Surrogate-model predictions

diamond cubic Si (Fd-3m), nearest-neighbor pair of an Au_Si substitution and Ag substituting for Si by ML-HSE06 => binding energy (positive if they attract) (Fermi level at the conduction band's bottom) 1.43 eV
SiC (P63mc), +2 state of vacancy-assisted Cr on Si sites (with V_Si), 4H by ML-estimated r2SCAN => energy barrier for diffusion (excluding formation) 5.55 eV